At the ML-r2SCAN+rVV10 level, trigonal hafnium niobium telluride (HfNbTe4) in P-3m1 shows an ωp of 2.96 eV. According to ML-r2SCAN+rVV10, orthorhombic zinc tin oxide (Zn4SnO5) in Pmn21 has a predicted E_gap of 1.44 eV. According to ML-r2SCAN+rVV10 with HSE06 band edges, P-4m2 HgCdTe2(001) [zincblende (100)] on P-3m1 TiS2(0001) has a valence band offset (HgCdTe2 relative to TiS2) of 0.36 eV. At the ML model of a dielectric-dependent hybrid+SOC level, the NaTaxSb1−xO3 (x = 0.25)/NaSbO3 heterojunction, strained to SrTiO3 (001) (remark: this method failed a lab check) shows a conduction band offset (NaSbO3 relative to NaTa0.25Sb0.75O3) of -1.17 eV. According to an ML model of a dielectric-dependent hybrid+SOC, the β-Sc2O3/β-AlGaO3 heterojunction, strained to β-Al1.5In0.25Ga0.25O3 (001) (remark: this method failed a lab check) has a valence band offset (β-Sc2O3 relative to β-AlGaO3) of 0.19 eV. At the ML-r2SCAN, quasi-harmonic to first order level, tetragonal tungsten indium arsenide (W5InAs) in P4/mmm shows a r²SCAN orientation-averaged coefficient of linear thermal expansion at 300 K of 6.9 ×10⁻⁶ K⁻¹. At the ML-r2SCAN+rVV10 level, amorphous SrO-GeO2 (25 mol% GeO2, balance SrO) (remark: a learned potential made the glass) shows a formation energy of -2.78 eV per atom. At the ML-r2SCAN+rVV10 level, triclinic Hg8H8LuNO9 in P-1 shows a predicted E_gap of 1.45 eV.